Estimates, from a fitted model

Columns: ML-estimated energy gap [eV]; ML-estimated bulk modulus [GPa]; ML-estimated Young's modulus [GPa]; ML-estimated volume per atom [Å³]
Li0.1Ti0.9O2: 3.34 160 185 11.49
YTm3S6 (P2_1/m): 2.35 77 91 22.6
Cs2SnS3: 3.03 16 17.3 35.8
CoCuSiS4: 1.44 74 88 17.74
K3HoBr6: 5.22 14 18.0 35.7
HClO4 (I4_1/a): 8.45 12 17.1 12.58
Au3Se2: 1.28 41 29.2 22.9
Cs3Eu3V3Si2O16: 2.47 66 89 15.97
Zr0.38Ta1.62N3.03O0.12: 1.56 270 352 11.17
BaMnO6Tb2: 2.01 140 172 13.38
Al2Ru2O7: 0.84 230 280 9.74
Al0.56In0.03Ga0.41As0.4N0.6: 1.99 130 174 14.94
ZnGa2Se2.1Te1.9 (I-42m): 1.96 43 62 26.6
NaIn0.71Al0.29S2: 3.17 33 38.3 23.7
CsSb3Se2S12: 2.06 16 23.7 27.1
EuZnSiS4: 2.69 48 62 22.5
Fe2SeCl2O11: 2.69 33 44.4 14.49
Br6Sn4S: 2.63 21 23.9 29.8
Rb2Hg6Se7: 1.09 31 31.4 29.7
Lu0.74Ho0.26VO4: 3.67 140 144 13.01
VIn6Bi3O16: 2.98 110 117 13.52
ErSbPd: 0.22 100 120 22.6
Hf2BeS5: 2.12 90 113 18.67
Ba2Y0.5Er0.5Li5S6: 3.52 47 75 20.9
MnSb2WO7: 2.34 64 86 14.07
LiMgH3: 4.89 41 85 9.34
Y2Se2O: 2.35 80 98 21.3
Na2Ti2In2Ag6Se11: 1.25 41 39.3 24.4
Sn0.82Ge0.18Se: 0.89 34 41.3 26.2
Cs2AgYCl6 (Fm-3m): 5.37 26 28.4 30.6
Sr3GaSe4Br: 2.92 38 52 28.1
Ca2InRu2AsSe9: 1.03 47 53 23.7